Machine-learning estimates, not calculations

β-Si3N4 (space group P63/m), C on Si's site next to Re on Si's site
functional: ML-predicted HSE06
pair binding energy (C_Si(-1) + Re_Si(-1) → C_Si–Re_Si(-2)): 1.59 eV

germanium-I, complex of a Fe interstitial and a vanadium interstitial
functional: ML-predicted hybrid DFT (HSE06)
binding energy (energy released on pairing) for neutral defects: 0.65 eV